a cubic MgAg(110)/rock-salt neodymium antimonide (100) stack was studied in ML-r2SCAN+rVV10, where its contact potential difference equals 0.16 eV.

a C49 zirconium disilicide (010)/cubic nickel monoaluminide (111) stack was studied in ML-r2SCAN+rVV10, where its contact potential difference equals 0.19 eV.